crystal	symmetry	method	E_f [eV per atom]
orthorhombic CdLi2O4	No. 38	ML-r2SCAN meta-GGA	-1.10